non-crystalline B$_{2}$O$_{3}$/Li$_{2}$O-doped SiO$_{2}$ (5.9 mol% B$_{2}$O$_{3}$ and 2.2 mol% Li$_{2}$O); ML-r2SCAN (remark: a learned potential made the glass); DC dielectric constant 3.90
amorphous Zn92Mg8 oxide; ML-r2SCAN (remark: a learned potential made the glass); DC dielectric constant 11.7
amorphous In14As10Te76; ML-r2SCAN (remark: a learned potential made the glass); DC dielectric constant 31.8
amorphous Cu59Ba41 oxynitride with 44% N; ML-r2SCAN (remark: a learned potential made the glass); DC dielectric constant 15.9
non-crystalline TiO$_{2}$-B$_{2}$O$_{3}$-ZrO$_{2}$-La$_{2}$O$_{3}$ (molar ratio 80.2:4.9:9.9:4.9); ML-r2SCAN (remark: a learned potential made the glass); DC dielectric constant 27.2
amorphous Al68W26Ni6 oxynitride with 45% N; ML-r2SCAN (remark: a learned potential made the glass); DC dielectric constant 12.1
non-crystalline SnO$_{2}$-Ga$_{2}$O$_{3}$-ZnO (molar ratio 42.4:21.2:36.4); ML-r2SCAN (remark: a learned potential made the glass); DC dielectric constant 13.6
non-crystalline Nb$_{2}$O$_{5}$-ZrO$_{2}$-HfO$_{2}$-TiO$_{2}$ (molar ratio 33.3:36:22.7:8); ML-r2SCAN (remark: a learned potential made the glass); DC dielectric constant 22.4
non-crystalline Se$_{74}$Ge$_{13}$As$_{7}$Nb$_{6}$; ML-r2SCAN (remark: a learned potential made the glass); DC dielectric constant 9.3
non-crystalline Hf$_{54}$Nb$_{22}$B$_{17}$N$_{7}$ (density 2.307 g/cm³); ML-r2SCAN (remark: a learned potential made the glass); DC dielectric constant 17.2
non-crystalline Al$_{0.55}$Ta$_{0.23}$Si$_{0.22}$O$_{1.41}$N$_{0.29}$; ML-r2SCAN (remark: a learned potential made the glass); DC dielectric constant 10.0
amorphous Lu66Si34 oxide; ML-r2SCAN (remark: a learned potential made the glass); DC dielectric constant 11.2
non-crystalline SnO$_{2}$-Al$_{2}$O$_{3}$-GeO$_{2}$ (molar ratio 57:16.3:26.7); ML-r2SCAN (remark: a learned potential made the glass); DC dielectric constant 11.8
non-crystalline SnO$_{2}$-GeO$_{2}$-Al$_{2}$O$_{3}$ (molar ratio 55.2:34.3:10.5); ML-r2SCAN (remark: a learned potential made the glass); DC dielectric constant 11.7
non-crystalline ZnO-GeO$_{2}$-SnO$_{2}$-Ga$_{2}$O$_{3}$ (molar ratio 67:17.5:12.4:3.1); ML-r2SCAN (remark: a learned potential made the glass); DC dielectric constant 12.4
amorphous Cu77Ba23 oxynitride with 49% N; ML-r2SCAN (remark: a learned potential made the glass); DC dielectric constant 14.9
non-crystalline ZnO-SnO$_{2}$-TeO$_{2}$ (molar ratio 58:31:11); ML-r2SCAN (remark: a learned potential made the glass); DC dielectric constant 14.7
non-crystalline Hf$_{0.59}$Zr$_{0.41}$O$_{1.11}$N$_{0.6}$; ML-r2SCAN (remark: a learned potential made the glass); DC dielectric constant 25.6
non-crystalline Bi$_{2}$O$_{3}$-Nb$_{2}$O$_{5}$-GeO$_{2}$-Al$_{2}$O$_{3}$ (molar ratio 55.9:18:19.8:6.3); ML-r2SCAN (remark: a learned potential made the glass); DC dielectric constant 24.7
non-crystalline In$_{2}$O$_{3}$-Ga$_{2}$O$_{3}$-ZnO-MgO (molar ratio 34.9:23.8:27:14.3); ML-r2SCAN (remark: a learned potential made the glass); DC dielectric constant 13.9
non-crystalline SnO$_{2}$-ZrO$_{2}$-ZnO (molar ratio 36:34:30); ML-r2SCAN (remark: a learned potential made the glass); DC dielectric constant 17.4
amorphous Ta54Nb26Zr20 oxide; ML-r2SCAN (remark: a learned potential made the glass); DC dielectric constant 20.4
amorphous Zn60K22Ga18 oxide; ML-r2SCAN (remark: a learned potential made the glass); DC dielectric constant 10.7
amorphous In94Ge6 oxide; ML-r2SCAN (remark: a learned potential made the glass); DC dielectric constant 15.7
amorphous In97Zr3 oxide; ML-r2SCAN (remark: a learned potential made the glass); DC dielectric constant 16.4
amorphous Sn47Ga30Ni23 oxide; ML-r2SCAN (remark: a learned potential made the glass); DC dielectric constant 13.6
non-crystalline PbO-TeO$_{2}$-Bi$_{2}$O$_{3}$ (molar ratio 61.5:28.6:9.9); ML-r2SCAN (remark: a learned potential made the glass); DC dielectric constant 19.8
non-crystalline Si$_{0.72}$B$_{0.2}$Al$_{0.08}$O$_{0.99}$N$_{0.58}$; ML-r2SCAN (remark: a learned potential made the glass); DC dielectric constant 5.34
non-crystalline GeO$_{2}$-ZnO-HfO$_{2}$ (molar ratio 52:38:10); ML-r2SCAN (remark: a learned potential made the glass); DC dielectric constant 10.9
amorphous Si43Ga57; ML-r2SCAN (remark: a learned potential made the glass); DC dielectric constant 18.2
non-crystalline P$_{2}$O$_{5}$/B$_{2}$O$_{3}$-doped Y$_{2}$O$_{3}$ (6 mol% P$_{2}$O$_{5}$ and 3 mol% B$_{2}$O$_{3}$); ML-r2SCAN (remark: a learned potential made the glass); DC dielectric constant 17.3
amorphous Si10S83Se7; ML-r2SCAN (remark: a learned potential made the glass); DC dielectric constant 4.71